Properties predicted by machine learning for known or invented materials

Sc8UNi3GeRu (space group Pnma) | ML-r2SCAN meta-GGA | bulk modulus 89 GPa
amorphous Zr0.73Si0.13Y0.07Al0.07O1.93 | ML-r2SCAN+rVV10 (remark: a learned potential made the glass) | Young's modulus 129 GPa
Ba8Zr3Sb4O24 (space group C2) | ML-r2SCAN meta-GGA (remark: without LO-TO splitting) | highest zone-center phonon frequency 804 cm⁻¹
amorphous As18S24Se30Si28 | an ML model of a learned potential | density 2.8 g/cm³
La2Te13Pd5RhPb (space group Pmm2, No. 25) | ML-r2SCAN meta-GGA | plasma frequency 2.6 eV
amorphous Ta66La23Y11 oxide | ML-r2SCAN+rVV10 (remark: a learned potential made the glass) | density 7.3 g/cm³
Sm2Ti2O5S2 (space group I4/mmm, No. 139), Sr replacing Sm (Sr_Sm) | ML-HSE06 hybrid DFT (remark: further charges may be stable; 4f levels left out) | transition level above valence band (0/-1) 0.0 eV
amorphous Si67Bi33 oxide | ML-r2SCAN+rVV10 (remark: a learned potential made the glass) | Young's modulus 55 GPa